Machine-learning estimates for known or invented materials (not first-principles results).

formula  symmetry  system  theory  site-exchange energy for two neighboring atoms [eV]
Pt3Ge  Pnma  Pt and Ge on each other's sites, charge: 0  ML-r2SCAN meta-GGA  1.46
cubic cobalt manganese sulfide (CoMn5S8)  F-43m, #216  pair of Co_Mn and Mn_Co antisite defects, charge: 0  ML-r2SCAN meta-GGA  0.06
monoclinic strontium niobium fluoride (SrNbF6)  C2, #5  pair of F_Nb and Nb_F antisite defects, charge: 0  ML-r2SCAN meta-GGA  4.99
cubic aluminum titanium phosphide (AlTi7P8)  Fm-3m, #225  pair of Al_Ti and Ti_Al antisite defects, charge: 0  ML-r2SCAN meta-GGA  0.36
rhombohedral zinc indium tin antimonide (Zn3In3Sn2Sb4)  R-3m, #166  pair of Zn_Sb and Sb_Zn antisite defects, charge: 0  ML-r2SCAN+rVV10  0.82
CsNdTe2  Fd-3m  Cs and Te on each other's sites, charge: 0  ML-r2SCAN meta-GGA  4.62
orthorhombic LiCa3Ni intermetallic  Pnma, #62  pair of Ni_Ca and Ca_Ni antisite defects, charge: 0  ML-r2SCAN meta-GGA  2.32
monoclinic strontium palladium tin antimonide (SrPd6Sn3Sb)  Cm, #8  pair of Sb_Sn and Sn_Sb antisite defects, charge: 0  ML-r2SCAN meta-GGA  0.09
hexagonal lanthanum copper tin sulfide (La3CuSnS7)  P63, #173  pair of Cu_Sn and Sn_Cu antisite defects, charge: 0  ML-r2SCAN meta-GGA  2.71
tetragonal Zr2ON2  I4/mmm, #139  pair of N_O and O_N antisite defects, charge: 0  ML-r2SCAN meta-GGA  1.29
In2SnS  I-42d  Sn and In on each other's sites, charge: 0  ML-r2SCAN+rVV10  0.75
tetragonal SnPt3 intermetallic  P4/mmm, #123  pair of Sn_Pt and Pt_Sn antisite defects, charge: 0  ML-r2SCAN meta-GGA  1.91
tetragonal Sr4Sb2O  I4/mmm, #139  pair of Sr_Sb and Sb_Sr antisite defects, charge: 0  ML-r2SCAN+rVV10  7.57
rhombohedral cadmium titanium nitride (CdTi3N2)  R-3m, #166  pair of Ti_Cd and Cd_Ti antisite defects, charge: 0  ML-r2SCAN meta-GGA  3.03
orthorhombic titanium silver tungsten fluoride (TiAg4WF12)  Pmn21, #31  pair of Ti_Ag and Ag_Ti antisite defects, charge: 0  ML-r2SCAN meta-GGA  1.96
monoclinic BaTe3O8  C2/c, #15  pair of Ba_Te and Te_Ba antisite defects, charge: 0  ML-r2SCAN meta-GGA  2.82